At the ML model of a dielectric-dependent hybrid with spin–orbit coupling level, the interface of β-Ga1.5In0.5O3 with β-Al0.25In0.25Ga1.5O3, coherently strained to (−201)-oriented β-Ga2O3 (remark: this method failed a lab check) shows a valence band offset of β-In0.5Ga1.5O3 with respect to β-Al0.25In0.25Ga1.5O3 of 0.20 eV.

At the ML model of a dielectric-dependent hybrid with spin–orbit coupling level, BaHf0.75Ti0.25O3/SrZr0.75Hf0.25O3 on KTaO3(001) (remark: this method failed a lab check) shows a valence band offset of BaHf0.75Ti0.25O3 with respect to SrZr0.75Hf0.25O3 of 0.27 eV.